- KYbI3 (space group Pm, No. 6): ML-r2SCAN+rVV10 E_form (SOC) -1.7 eV per atom
- Y3Pd7Au2 (space group Pnma, No. 62): ML-DFT (r2SCAN) E_form (SOC) -0.8 eV per atom
- Ca2PtGaO6 (space group P21/c, No. 14): ML-DFT (r2SCAN) E_form (SOC) -2.1 eV per atom
- Hf3Ir4Al (space group P4/mmm, No. 123): ML-DFT (r2SCAN) E_form (SOC) -1.0 eV per atom
- CuAuBi3 (space group I4mm, No. 107): ML-DFT (r2SCAN) E_form (SOC) 0.1 eV per atom
- YRhIr2B2 (space group Cmmm, No. 65): ML-DFT (r2SCAN) E_form (SOC) -0.7 eV per atom
- Ba3Ag2Bi4 (space group C2/m): ML-r2SCAN+rVV10 E_form (SOC) -0.7 eV per atom
- Mg5Ta4O15 (space group P-3m1, No. 164): ML-DFT (r2SCAN) E_form (SOC) -3.1 eV per atom